These calculated values have been blurred a little, so none is exact

compound; symmetry; system; functional; remark; result
wurtzite ZnO; -; Cl at a site normally held by O and substitutional Mg on the Zn site side by side; approximate HSE06; -; Fermi-level-dependent binding energy at the conduction band's bottom 0.16 eV
β-Ga2O3; -; substitutional Li on the Ga sublattice paired with a Li atom occupying a Ga site; approximate HSE06; Li_Ga–Li_Ga(-4) may not be converged; binding energy for Li_Ga(-2) + Li_Ga(-2) → Li_Ga–Li_Ga(-4) -1.57 eV
In0.5Ga0.5As, with In and Ga in alternate (001) planes (the real alloy is mostly random); -; Si on In's site next to a vacancy of Ga; approximate HSE06; "Si_In–v_Ga can rearrange into a lower defect; v_Ga can rearrange into a lower defect"; fixed-charge binding energy (q = -1) 0.95 eV
alpha-quartz GeO2; P3121; first-neighbour pair formed by Y substituting for Ge and N occupying one O site; approximate HSE06; "N_O–Y_Ge can rearrange into a lower defect; Y_Ge can rearrange into a lower defect"; binding energy (positive if they attract) (N_O(-1) + Y_Ge(-1) → N_O–Y_Ge(-2)) -0.68 eV
alpha-GaN; -; F at a N site paired with Li on the Ga site; approximate HSE06; -; binding energy of the complex formed via F_N(+2) + Li_Ga(-2) → F_N–Li_Ga(0) 2.91 eV
cubic Y2O3; -; Zr on Y's site next to a vacancy of Y; approximate HSE06; -; energy lowering upon pairing, Zr_Y(+1) + v_Y(-3) → Zr_Y–v_Y(-2) 1.04 eV
zinc-blende SiGe; -; gallium atom occupying a silicon site paired with phosphorus substituting for silicon, an ordered alloy; approximate HSE06; "Ga_Si–P_Si(0) can rearrange into a lower defect; P_Si(+1) can rearrange into a lower defect"; binding energy (positive if they attract) (between neutral defects) 1.47 eV
cubic BN; -; complex of O at a N site and O replacing a N atom; approximate HSE06; -; binding energy (positive if they attract) (O_N(+1) + O_N(+1) → O_N–O_N(+2)) -0.99 eV
zinc-blende GaP; -; empty Ga lattice site with substitutional O on the P site as its nearest neighbour; approximate HSE06; v_Ga can rearrange into a lower defect; binding energy of the complex formed via O_P(+1) + v_Ga(-2) → O_P–v_Ga(-1) 1.98 eV
α-Al2O3; R-3c; Hf_Al-V_O pair; approximate HSE06; -; binding energy for Hf_Al(-1) + v_O(-1) → Hf_Al–v_O(-2) 2.84 eV
wurtzite AlN; -; single Ge atom replacing Al with one Si atom in place of a host Al atom as its nearest neighbour; approximate HSE06; -; binding energy of the complex formed via Ge_Al(-1) + Si_Al(-1) → Ge_Al–Si_Al(-2) 1.31 eV
germanium; -; vacancy of Ge next to interstitial O; approximate HSE06; -; binding energy associated with v_Ge(0) + O_i(0) → v_Ge–O_i(0) 1.73 eV